compound  space group  theory  interband ε2 (0.75 eV)
Ca5Cu4Pt  P4/mmm  ML-r2SCAN meta-GGA  10.7
Th3SiBi2  #70  ML-r2SCAN+rVV10  14.3
LiGaCu4Sc2  #38  ML-r2SCAN meta-GGA  47.0
Ni4Zn2Pd3  #12  ML-r2SCAN meta-GGA  56
IrV2B2  #127  ML-r2SCAN meta-GGA  46.8
RhIr2Y3La3  #25  ML-r2SCAN meta-GGA  44.0
InPdPt  #59  ML-r2SCAN meta-GGA  34.2
Lu2ZrScCN  P42/mmc  ML-r2SCAN meta-GGA  20.4
InMo5V6  #71  ML-r2SCAN meta-GGA  81
Ga2ZnAg2  #36  ML-r2SCAN meta-GGA  75
MgNi3  #225  ML-r2SCAN meta-GGA  47.5
MgZrCr  P4/nmm  ML-r2SCAN meta-GGA  44.6